Zn2Cu2Ca3As4 [P-3m1, no. 164], point defect La_{Ca}, under the most favorable growth conditions for the defect
functional: ML-r2SCAN with HSE06 band edges
remark: further charges may be stable
formation energy with Fermi level in mid gap: 0.89 eV

SnCd2SiP4 [I-4, no. 82], point defect Ga_{Si}, under the most favorable growth conditions for the defect
functional: ML-r2SCAN with HSE06 band edges
remark: further charges may be stable
formation energy with Fermi level in mid gap: 0.19 eV

Sr2YSbO6 [Fm-3m], Ca on Sr's site, in the growth that favours it most
functional: ML-r2SCAN with HSE06 band edges
remark: further charges may be stable
formation energy with Fermi level in mid gap: 0.51 eV

ZnCdHg2Te4 [I-42m, no. 121], point defect V_{Zn}, under the most favorable growth conditions for the defect
functional: ML-r2SCAN with HSE06 band edges
remark: further charges may be stable
formation energy with Fermi level in mid gap: 0.88 eV

Hf2Lu2O7 [C2/m, no. 12], point defect Br_{i}
functional: an ML model of the study of a defect (r2SCAN, against HSE06's band edges, with one trapped carrier's self-interaction removed)
remark: further charges may be stable
defect's formation energy in mid-gap, under the growth that favours it: 2.04 eV

NbLiRb2S4 [P-1, no. 2], point defect S_{Li}, under the most favorable growth conditions for the defect
functional: ML-r2SCAN with HSE06 band edges
remark: further charges may be stable
formation energy with Fermi level in mid gap: 1.08 eV

BeSiAs2 [Pna2_1, no. 33], point defect H_{i}
functional: an ML model of the study of a defect (r2SCAN, against HSE06's band edges)
remark: further charges may be stable
defect's formation energy in mid-gap, under the growth that favours it: 2.03 eV

Al2Zn2Se5 [Cmc2_1, no. 36], point defect V_{Zn}, under the most favorable growth conditions for the defect
functional: ML-r2SCAN with HSE06 band edges
remark: further charges may be stable
formation energy with Fermi level in mid gap: 0.46 eV

Cu2CdSnSe2S2 [C2], Zr on Cd's site, in the growth that favours it most
functional: ML-r2SCAN with HSE06 band edges
remark: further charges may be stable
formation energy with Fermi level in mid gap: 1.64 eV

LiVS2 [R3m], Tb on Li's site, in the growth that favours it most
functional: ML-r2SCAN with HSE06 band edges
remark: further charges may be stable
formation energy with Fermi level in mid gap: 0.88 eV

RhPd7S8 [P2, no. 3], point defect H_{i}, under the most favorable growth conditions for the defect
functional: ML-r2SCAN+rVV10 with HSE06 band edges
remark: further charges may be stable
formation energy with Fermi level in mid gap: 0.64 eV

InSb [P63mc], Sn on Sb's site, in the growth that favours it most
functional: ML-r2SCAN+rVV10 with HSE06 band edges
remark: further charges may be stable
formation energy with Fermi level in mid gap: 0.36 eV